Machine-learning estimates, not calculations

* sinoite (disilicon dinitride oxide), Na interstitial neighboring a H interstitial: ML-HSE06 binding energy (positive if they attract) (Fermi level at the conduction band's bottom) -0.19 eV
* cuprite (cuprous oxide), F replacing O neighboring F replacing O: ML-predicted HSE06 binding energy (positive if they attract) (F_O(+1) + F_O(+1) → F_O–F_O(+2)) -0.44 eV